# Approximate values from a learned model for known or invented materials (not simulated directly)

crystal & theory & remark & electron barrier height [eV] \\
\hline
a-Hf$_{0.6}$Al$_{0.4}$O$_{1.8}$ in contact with Ge & ML-r²SCAN with hybrid band edges & a learned potential made the glass; this method failed a lab check & 2.87 \\
a-Hf$_{0.6}$Ta$_{0.4}$O$_{2.2}$ in contact with GaN & ML-r²SCAN with hybrid band edges & a learned potential made the glass; this method failed a lab check & 1.59 \\
a-Tb$_{0.7}$Zr$_{0.3}$O$_{1.41}$N$_{0.16}$ in contact with GaN & ML-r²SCAN with hybrid band edges & a learned potential made the glass; this method failed a lab check; 4f levels left out & 1.37 \\
a-Sc$_{0.7}$La$_{0.3}$O$_{1.5}$ in contact with 4H-SiC & ML-r²SCAN with hybrid band edges & a learned potential made the glass; this method failed a lab check & 0.43 \\
amorphous Zr0.6Ho0.4O1.8 on monolayer WS2 & ML-r²SCAN with hybrid band edges & a learned potential made the glass; this method failed a lab check; 4f levels left out & 2.28 \\
a-Ta$_{0.7}$La$_{0.3}$O$_{2.2}$ in contact with Si & ML-r²SCAN with hybrid band edges & a learned potential made the glass; this method failed a lab check & 1.07 \\
a-BeO in contact with InAs & ML-r²SCAN with hybrid band edges & a learned potential made the glass; this method failed a lab check & 4.78 \\
a-Si$_{0.7}$Ca$_{0.3}$O$_{1.7}$ in contact with GaN & ML-r²SCAN with hybrid band edges & a learned potential made the glass; this method failed a lab check & 3.34 \\
amorphous Mg0.7Er0.3O1.15 on Si3Ge & ML-r²SCAN with hybrid band edges & a learned potential made the glass; this method failed a lab check; 4f levels left out & 1.79 \\
amorphous Sn0.9La0.1O1.95 on GaN & ML-r²SCAN with hybrid band edges & a learned potential made the glass; this method failed a lab check & -0.99 \\
a-Lu$_{0.8}$Zr$_{0.2}$O$_{1.6}$ in contact with InGaAs$_{2}$ & ML-r²SCAN with hybrid band edges & a learned potential made the glass; this method failed a lab check & 2.71 \\
amorphous La0.5Sn0.5O1.07As0.46 on GaN & ML-r²SCAN with hybrid band edges & a learned potential made the glass; this method failed a lab check & 0.38 \\
amorphous Zr0.6Ta0.4O2.2 on Ge & ML-r²SCAN with hybrid band edges & a learned potential made the glass; this method failed a lab check & 1.92 \\
a-Zn$_{0.6}$Tm$_{0.4}$O$_{0.87}$N$_{0.22}$ in contact with InP & ML-r²SCAN with hybrid band edges & a learned potential made the glass; this method failed a lab check; 4f levels left out & 0.96 \\
a-In$_{0.8}$Ti$_{0.2}$O$_{1.6}$ in contact with Si & ML-r²SCAN with hybrid band edges & a learned potential made the glass; this method failed a lab check & -0.98 \\
amorphous Si0.7As0.3O1.84N0.2 on GaN & ML-r²SCAN with hybrid band edges & a learned potential made the glass; this method failed a lab check & 2.91 \\
a-Sc$_{0.8}$Si$_{0.2}$O$_{1.6}$ in contact with GaN & ML-r²SCAN with hybrid band edges & a learned potential made the glass; this method failed a lab check & 2.30 \\
a-Sc$_{0.7}$Al$_{0.3}$O$_{1.5}$ in contact with 4H-SiC & ML-r²SCAN with hybrid band edges & a learned potential made the glass; this method failed a lab check & 0.89 \\
a-Zr$_{0.6}$Y$_{0.4}$O$_{1.8}$ in contact with single-layer WSe$_{2}$ & ML-r²SCAN with hybrid band edges & a learned potential made the glass; this method failed a lab check & 1.89 \\
amorphous Sc1O1.29N0.14 on 4H-SiC & ML-r²SCAN with hybrid band edges & a learned potential made the glass; this method failed a lab check & 0.36 \\
a-Si$_{0.9}$Ti$_{0.1}$O$_{1.71}$N$_{0.19}$ in contact with GaN & ML-r²SCAN with hybrid band edges & a learned potential made the glass; this method failed a lab check & 2.71 \\
a-B$_{0.8}$Hf$_{0.2}$O$_{1.6}$ in contact with 4H-SiC & ML-r²SCAN with hybrid band edges & a learned potential made the glass; this method failed a lab check & 2.55 \\
a-Ti$_{0.8}$Nd$_{0.2}$S$_{1.9}$ in contact with GaP & ML-r²SCAN with hybrid band edges & a learned potential made the glass; this method failed a lab check; 4f levels left out & 0.30 \\
a-Ta$_{0.9}$Zn$_{0.1}$O$_{1.9}$ in contact with GaN & ML-r²SCAN with hybrid band edges & a learned potential made the glass; this method failed a lab check & 1.28 \\